Estimates, from a fitted model

Columns: ML-estimated fundamental gap [electronvolts]; ML-estimated average atomic volume [Å³]
SnSrNa2Te4 1.34 33.0
Na2CeP2O8 2.59 13.09
FeGe0.4Si0.6 0.11 11.78
NbO0.8188S0.0712N 2.01 10.94
Si0.99Ge0.01 1.11 20.1
Ba2SiS5 3.46 26.1
Mg0.8Be0.2Cr2O4 3.09 10.04
LaZnV0.25P0.75O 0.80 17.63
Lu0.55Dy0.45VO4 3.63 13.17
Cu1.92Ni0.08O 2.36 12.72
Rb1.5Cs0.5Pt3Se4 1.61 27.8
ScAgTe2Se6 1.18 26.5
TiNdLiO4 3.93 11.89
Tl1.5Na0.5Si2Hg3S8 2.56 24.3
ordered In1.8Ga0.2S3 2.27 23.0
Cl1.8Br0.2 (P63/mmc) 3.01 28.3